About these data: all values are estimated by a machine-learned model of the named method and are neither calculated nor measured. Some random noise has been added.

We report the estimated r2SCAN segregation energy (energy change on moving the dopant from inside the semiconductor to its most stable interface site) for the Na interstitial at the NbC (rock salt)/Si(001) interface (remark: an idealized interface) as -1.44 eV.
Method: estimated r2SCAN; property: bulk-to-interface segregation energy; structure: an interstitial W atom placed at the ErSi-on-Si(110) interface (remark: an idealized interface); value: -1.5 eV.
In this work, the segregation energy (minimum dopant energy over interface sites minus its energy within the semiconductor) for an interface between Ta5Si3 and Si(111) containing interstitial vanadium (remark: an idealized interface) at the estimated r2SCAN level is about -2.0 eV.
Here the interfacial segregation energy (energy at the preferred interface site, taking the semiconductor interior as zero) for one Al atom in an interstitial position at the junction of VIr (relaxed from COD 2310206) and Si(111) (remark: an idealized interface) is given by estimated r2SCAN as -1.9 eV.
Property: interfacial dopant segregation energy; system: Zn at an interstitial site at the WC/Si(001) interface (remark: an idealized interface); estimated r2SCAN value: -1.03 eV.
For the Na_i defect at the junction of PdGe and Si(111) (remark: an idealized interface), the estimated r2SCAN best-site segregation energy (interface minus semiconductor interior) is -0.8 eV.
The dopant segregation energy (best interface site relative to the semiconductor interior, negative if the interface is preferred) that estimated r2SCAN assigns to a substitutional B atom in the interfacial region of amorphous Nb2O5/Si(001) (remark: an idealized interface; a learned potential made the glass) is about -0.59 eV.
For Te on the Si sublattice at the plane of contact between HfGe2 and Si(001) (remark: an idealized interface), the interfacial segregation energy at the estimated r2SCAN level of theory is -2.0 eV.
System: V3Sn on Si(110) with an extra B atom between lattice sites at the interface (remark: an idealized interface); functional: estimated r2SCAN; segregation energy per atom (most stable interface position minus a position inside the semiconductor): -3.6 eV.
In the case of an extra Au atom between lattice sites at the interface of ScGe on Si(110) (remark: an idealized interface), the energy of segregation (dopant at the optimal interface site minus dopant in the semiconductor) from estimated r2SCAN is -3.3 eV.
With exchange and correlation described by estimated r2SCAN, the dopant segregation energy (best interface site relative to the semiconductor interior, negative if the interface is preferred) for the Sc interstitial at the junction of amorphous Zr0.6Tm0.4O1.54N0.17 and Si(001) (remark: an idealized interface; a learned potential made the glass) is -8.27 eV.
In the estimated r2SCAN description of a single Al atom replacing Si at the plane of contact between NbC (rock salt) and SiGe(110) (remark: an idealized interface), the dopant segregation energy (best interface site relative to the semiconductor interior, negative if the interface is preferred) is -0.82 eV.
Our estimated r2SCAN estimate of the interfacial segregation energy for substitutional Be at the interface of Si(111) with an overlayer of TiGe2 (remark: an idealized interface) is -1.89 eV.
Estimated r2SCAN segregation energy (energy change on moving the dopant from inside the semiconductor to its most stable interface site) for Mg on a host lattice site at the amorphous Hf0.9Si0.1O1.45N0.36/SiGe(001) interface (remark: an idealized interface; a learned potential made the glass): about -0.4 eV.
If you need the best-site segregation energy for a single vanadium interstitial in the interfacial region of Sc3Si5/SiGe(110) (remark: an idealized interface), estimated r2SCAN gives -1.55 eV.
